Surrogate-model predictions

Compound	Symmetry	Case	Functional	Result
In2O3	-	-3 state of substitutional Lu on the In sublattice diffusing with a In vacancy, bixbyite	surrogate r2SCAN	long-range migration barrier 2.53 eV
TiO2	-	Fe on Ti moving with a neighbouring V_Ti in charge state -5, anatase	ML-HSE06	activation energy for migration 2.16 eV
zinc-blende BAs	-	Mn in interstitial configuration with charge -1	ML-r2SCAN	kinetic barrier to long-range diffusion 1.85 eV
ZrO2	P42/nmc	interstitial Ni, q = 0, tetragonal	ML-r2SCAN	rate-limiting migration barrier 1.02 eV
C	Fd-3m	migration of interstitial As, diamond-cubic, charge -1	estimated r2SCAN	rate-limiting migration barrier 4.15 eV
CaF2	Fm-3m	interstitial As atoms in the +3 charge state, fluorite-type	surrogate HSE06	migration barrier 2.09 eV
SnO	-	0 state of S_O–V_O pair, tetragonal	ML-predicted r2SCAN	migration energy 1.97 eV
Ga2O3	C2/m	Ba_Ga + V_Ga complex, q = -4, β-phase	ML-HSE06	migration barrier 2.49 eV
ZnS	-	Ru_int(0), zinc-blende	ML-estimated r2SCAN	activation energy for migration 0.98 eV
ZnSe	F-43m	mobile interstitial P, q = +3, zinc-blende	ML-predicted HSE06	hopping barrier for long-range diffusion 1.25 eV
3C-SiC	-	Ta interstitial with charge +2	ML-estimated HSE06	energy barrier for diffusion (excluding formation) 1.86 eV
rhombohedral LiTaO3	-	N_O-V_O pair [-1]	ML-predicted r2SCAN	migration energy 3.19 eV
AlN	-	B(i), q = +1, wurtzite	surrogate r2SCAN	migration enthalpy 1.28 eV
α-quartz SiO2	-	interstitial Cu atom, q = -1	ML-predicted r2SCAN	diffusion barrier 0.2 eV
InGaZnO4	P2/m	Ta(i) carrying total charge +3, ordered crystalline	surrogate r2SCAN	migration barrier 1.14 eV
La2O3	P-3m1	interstitial P diffusion, hexagonal, charge +1	estimated r2SCAN	energy barrier for diffusion (excluding formation) 1.33 eV